Estimated by a model fitted to DFT

We ran ML-HSE06 on S_As bound to a nearest-neighbour As vacancy with charge 0 in GaAs (space group F-43m) (zinc-blende) and found that its migration barrier is 2.48 eV.